| Compound | Symmetry | Case | Functional | Remark | Result |
|---|---|---|---|---|---|
| CaTeO3 | P321 | - | ML-r2SCAN | - | largest piezoelectric shear constant d 14.3 pC/N |
| Sr5Pt2Al | P4/nmm | - | ML-r2SCAN | - | T_vis of a 10 nm film 42.9 % |
| Ba2SnS3 | C2 | - | ML-r2SCAN | - | bulk modulus divided by modulus of rigidity 2.26 |
| InGa2O5 | Pbam | - | ML-r2SCAN+U and HSE06 | - | RI 1.98 |
| Rb2LiSbBr6 | Fm-3m | - | ML-r2SCAN+SOC | - | r2SCAN band gap with spin-orbit coupling 2.47 eV |
| Cs2ZnF2Cl2 | P1 | - | ML-r2SCAN+SOC | - | α (VB spin splitting) 0.0746 eV Å |
| Li2Sr2SeGe | P-6m2 | - | ML-r2SCAN+rVV10 | - | estimated min. direct gap 0.86 eV |
| Sc2ZnGe2 | C2/m | - | ML-r2SCAN | - | ε2 at 5 eV excluding the intraband (Drude) term 11.0 |
| amorphous C40N30Si13H17 at 2.453 g/cm³ | - | - | ML-r2SCAN+rVV10 | a learned potential made the glass; the potential biases the coordination | mean coordination number 3.1 |
| Rb2K2CdSb2 | R-3m | - | ML-r2SCAN+rVV10 shifted to the HSE06 gap | - | double refraction for 589 nm light 1.37 |
| BaPtSr3 | I4mm | - | ML-r2SCAN | - | ε2 at 1 eV excluding the intraband (Drude) term 28.3 |
| La15Be3Pd3Au16 | P4/mmm | - | ML-r2SCAN | - | ε2 at 3 eV excluding the intraband (Drude) term 6.61 |
| MgZr2BeAg2F16 | Cc | at 300 K | ML-r2SCAN | - | phonon frequency at which cumulative κ_lat reaches 90% of the total 250 cm^-1 |
| Be2OS | I-42d | Be on the S site, in the growth that favours it most | ML-r2SCAN with HSE06 band edges | further charges may be stable | formation energy (charge +2, Fermi level at VBM) -1.00 eV |
| Sc2BiSb | P4/mmm | - | ML-r2SCAN | - | second-order elastic constant C11 123 GPa |
| CuC4ONH7F | C2/m | - | ML-r2SCAN+rVV10 and r2SCAN | - | polaronic electron mass 5.9 m_0 |